Learned estimates of DFT results for possibly hypothetical materials (not simulated directly)

We ran ML-r2SCAN meta-GGA on AgCu2PaS4 (P-42m) and found that its ion-clamped dielectric constant (r²SCAN) is 7.73.

When Cu2GeS3 (#9) is calculated with ML-HSE06 hybrid DFT, the electronic contribution to the dielectric constant is 8.6.

We ran ML-HSE06 hybrid DFT on InAm2SbO7 (Imma) and found that its electronic contribution to the dielectric constant is 4.42.

When Cs2PtTe3O12 (#166) is calculated with ML-r2SCAN meta-GGA, the ion-clamped dielectric constant (r²SCAN) is 4.31.